Mo$_{2}$ZnO$_{4}$ (Fd$\bar{3}$m, no. 227), (100) slab, from the bulk band edges by ML-r2SCAN → ionization potential 4.79 eV
ordered MgTe$_{0.2}$Se$_{0.8}$ (P3m1, no. 156), (10$\bar{1}$3) slab, from the bulk band edges by ML-HSE06 → ionization potential 5.63 eV
MgCdTe2 (P-4m2), (001) surface, from the bulk band edges by ML-HSE06 → ionization potential 5.98 eV
Na6Te6Mo3As6P2 (P422), (100) surface, from the bulk band edges by ML-HSE06 → ionization potential 4.81 eV
TTCP (Ca$_{4}$O(PO$_{4}$)$_{2}$), (001) slab, from the bulk band edges by ML-HSE06 → ionization potential 6.48 eV
Sr$_{2}$MgSnTe$_{4}$ (P2/m, no. 10), (111) slab, from the bulk band edges by ML-r²SCAN+rVV10 → ionization potential 4.14 eV
AgGeSbSe$_{3}$ (Cc, no. 9), (001) slab, from the bulk band edges by ML-r2SCAN → ionization potential 5.06 eV
AgGaBr4 (R3c), (11-20) surface, from the bulk band edges by ML-HSE06 → ionization potential 7.61 eV
NaCeTiO$_{4}$ (P4/nmm, no. 129), (100) slab, from the bulk band edges by ML-r²SCAN+U → ionization potential 2.72 eV
GaCrF6 (R-3), (10-14) surface, from the bulk band edges by ML-r²SCAN+U → ionization potential 9.64 eV
LiMg$_{3}$Ta$_{2}$O$_{4}$F$_{5}$ (I4/mmm, no. 139), (101) slab, from the bulk band edges by ML-r2SCAN → ionization potential 3.57 eV
Ba$_{2}$LaScO$_{6}$ (C2/m, no. 12), (001) slab, from the bulk band edges by ML-r2SCAN → ionization potential 3.04 eV